Estimated by a model fitted to DFT

diamond cubic Si (Fd-3m), interstitial Co next to interstitial Cr | ML-estimated HSE06 (remark: shallow levels aren't counted) | E(+2/+1) − E_VBM: 0.43 eV
θ-Al2O3, K_Al-H_i complex | estimated HSE06 (remark: shallow levels aren't counted) | ε(0/-1) referenced to the valence band edge: 1.41 eV
monoclinic HfO2, one Ba atom in place of a host Hf atom adjacent to As substituting for Hf | ML-estimated HSE06 (remark: shallow levels aren't counted) | thermodynamic +2/+1 level above the valence band: 0.44 eV
wurtzite AlN, Y on Al's site next to interstitial Al | estimated HSE06 (remark: shallow levels aren't counted) | position of the +2/+1 level above the VBM: 3.66 eV
bixbyite Y2O3, Ca_Y-P_O complex | estimated HSE06 (remark: shallow levels aren't counted) | transition level above valence band (+4/+2): 2.11 eV
3C-SiC (F-43m), extra, interstitial Cu atom next to an extra, interstitial H atom | ML-predicted HSE06 (remark: shallow levels aren't counted) | (+2/0) level measured from the valence band maximum: 1.1 eV